compound & symmetry & system & theory & remark & result \\
\hline
tetragonal Cd4 S2 Se1 Te1 & #121 & Er_Cd center, growth conditions giving the lowest defect formation energy & ML-r²SCAN+rVV10 with HSE06 band edges & further charges may be stable & formation energy ΔEf with the Fermi level at the center of the bandgap 0.68 eV \\
rhombohedral Se & #148 & Vac_Se center, growth conditions giving the lowest defect formation energy & ML-r²SCAN+rVV10 with HSE06 band edges & further charges may be stable & formation energy ΔEf with the Fermi level at the center of the bandgap 0.93 eV \\
Ta2Pt3Se8 & Pbam & S on Se's site, in the growth that favours it most & ML-r²SCAN with HSE06 band edges & further charges may be stable & formation energy ΔEf with the Fermi level at the center of the bandgap 0.06 eV \\
CuIn3P2Te2 & P-4m2 & Tm on In's site, in the growth that favours it most & ML-r²SCAN+rVV10 with HSE06 band edges & further charges may be stable & formation energy ΔEf with the Fermi level at the center of the bandgap 1.59 eV \\
monoclinic P6 Sb4 Se18 & #14 & S_Se center, growth conditions giving the lowest defect formation energy & ML-r²SCAN+rVV10 with HSE06 band edges & further charges may be stable & formation energy ΔEf with the Fermi level at the center of the bandgap -0.02 eV \\
ZrMo2O8 & C2/c & Al on Zr's site, in the growth that favours it most & ML-r²SCAN with HSE06 band edges & further charges may be stable & formation energy ΔEf with the Fermi level at the center of the bandgap 2.08 eV \\
monoclinic Al1 O5 Sr1 Ta1 & #15 & Vac_O center, growth conditions giving the lowest defect formation energy & ML-r²SCAN with HSE06 band edges & further charges may be stable & formation energy ΔEf with the Fermi level at the center of the bandgap -0.72 eV \\
tetragonal Be1 C1 N2 & #119 & Na_i center & an ML model of the study of a defect (r²SCAN, against HSE06's band edges) & further charges may be stable & E_f(defect) at EF = (EV + EC)/2 for the most favorable chemical potentials 2.43 eV \\